Machine-learning estimates, not calculations

{"compound": "HfB2(11-20) on a SrSiO3(11-1) substrate", "method": "ML-estimated r2SCAN+rVV10", "remark": "this method failed a lab check: work of separation", "separation work [J/m²]": 1.24}
{"compound": "CoPt(100) on a CoAl(100) substrate", "method": "ML-estimated r2SCAN+rVV10", "separation work [J/m²]": 4.56}
{"compound": "Na(110)/α-silicon nitride-type Si3N4(10−10)", "method": "ML-estimated r2SCAN+rVV10", "remark": "this method failed its lab check", "ideal work of separation (W_sep) [J/m²]": 1.55}
{"compound": "P63/mmc Ti2GaN(0001) on P63/mmc Dy(10-10)", "method": "ML-estimated r2SCAN+rVV10", "separation work [J/m²]": 2.89}
{"compound": "P63mc Ru7B3(10-10) on Pm-3n V3Sn(100)", "method": "ML-estimated r2SCAN+rVV10", "separation work [J/m²]": 5.3}
{"compound": "NiAl(110)/Si-terminated Mo3Si(110)", "method": "ML-estimated r2SCAN+rVV10", "remark": "this method has passed no lab check, and failed one on pairs that react", "ideal work of separation (W_sep) [J/m²]": 3.06}
{"compound": "R-3m B13C2(0001) on C2/c Ta2O5(100)", "method": "ML-estimated r2SCAN+rVV10", "remark": "this method failed a lab check: work of separation", "separation work [J/m²]": 2.92}
{"compound": "LaNi2(100) on a MgSc2S4(100) substrate", "method": "ML-estimated r2SCAN+rVV10", "remark": "this method failed a lab check: work of separation", "separation work [J/m²]": 1.98}